Machine-learning estimates, not calculations

Within estimated HSE06, W_i carrying total charge +3 in Ga2O3 [C2/m] (β-phase) is found to have a migration barrier of 1.57 eV.
Within estimated r2SCAN, Al_i in charge state +3 in ZrO2 [P21/c] (monoclinic) is found to have a rate-limiting migration barrier of 2.19 eV.
Interstitial Zr [+3] in GaN (wurtzite) was studied in estimated r2SCAN, where its diffusion barrier equals 1.65 eV.
Zr on interstitial sites [+2] in silicon was studied in ML-estimated r2SCAN, where its migration enthalpy equals 1.83 eV.
Within ML-estimated r2SCAN, mobile interstitial Sb with charge -1 in CaF2 (fluorite-type) is found to have a migration barrier of 0.72 eV.
Interstitial C with charge +2 in ZrSiO4 [I41/amd] (zircon-type) was studied in ML-estimated HSE06, where its long-range migration barrier equals 1.89 eV.
N hopping via vacancies in HfO2 [P21/c] (monoclinic, on O's site, paired with a vacancy of O, charge +1) was studied in ML-estimated HSE06, where its migration enthalpy equals 2.3 eV.
The Sn interstitial, q = 0 in InGaAs2 [P-4m2] (ordered zinc-blende) was studied in ML-estimated r2SCAN, where its migration barrier equals 0.55 eV.
The interstitial B atom carrying total charge +1 in AlN (wurtzite) was studied in ML-r2SCAN, where its diffusion barrier equals 1.24 eV.
Within ML-r2SCAN, Si_As + V_As complex in the -2 charge state in GaAs [F-43m] (zinc-blende) is found to have a diffusion barrier of 2.7 eV.
Within surrogate HSE06, Hf(Ge) diffusing via V(Ge) with charge -2 in Ge (diamond-cubic) is found to have an activation energy for migration of 1.77 eV.
W_Si–V_Si pair [-1] in SiC [F-43m] (3C) was studied in surrogate r2SCAN, where its hopping barrier for long-range diffusion equals 4.06 eV.